Machine-learning estimates, not calculations

{"compound": "BAs", "system": "0 state of Sb on interstitial sites, zinc-blende", "method": "ML-predicted r2SCAN", "migration barrier [eV]": 1.57}
{"compound": "WSe2", "space_group": "P63/mmc", "system": "migration of interstitial arsenic, bulk 2H, charge +1", "method": "estimated r2SCAN", "hopping barrier for long-range diffusion [eV]": 1.02}
{"compound": "cubic Sc2O3", "space_group": "Ia-3", "system": "Fe on Sc's site next to interstitial N", "method": "estimated HSE06", "complex binding energy with E_F at the conduction band's bottom [eV]": -0.47}
{"compound": "4H-SiC", "system": "C-on-Si substitution with the Sr_Si substitutional defect as its nearest neighbour", "method": "estimated HSE06", "complex binding energy, C_Si(0) + Sr_Si(+1) → C_Si–Sr_Si(+1) [eV]": 1.26}
{"compound": "germanium", "system": "first-neighbour pair formed by an interstitial C atom and an interstitial Li atom", "method": "estimated HSE06", "energy lowering upon pairing, C_i(0) + Li_i(+1) → C_i–Li_i(+1) [eV]": 0.65}
{"compound": "diamond cubic Si", "space_group": "Fd-3m", "system": "Sb on Si's site next to interstitial vanadium (V, which isn't a vacancy)", "method": "ML-HSE06", "remark": "shallow levels aren't counted", "trap level E_t − E_v (2+/+) [eV]": 0.63}
{"compound": "zinc-blende ZnS", "system": "H interstitial beside a Cr interstitial", "method": "ML-predicted HSE06", "remark": "shallow levels aren't counted", "thermodynamic +2/+1 level above the valence band [eV]": 1}
{"compound": "baddeleyite (ZrO2)", "system": "complex of a Si atom occupying a Zr site and W at a Zr site", "method": "surrogate HSE06", "binding energy (positive if they attract) (Fermi level at mid-gap) [eV]": 0.68}